Machine-learning estimates, not calculations

formula & method & work of separation [J/m²] \\
\hline
I4/mmm In(001) on Pm-3m LaPb3(100) & ML-predicted r²SCAN+rVV10 & 1.3 \\
CoAl(110) [Pm-3m] on BaPd(010) [Cmcm] & ML-predicted r²SCAN+rVV10 & 1.51 \\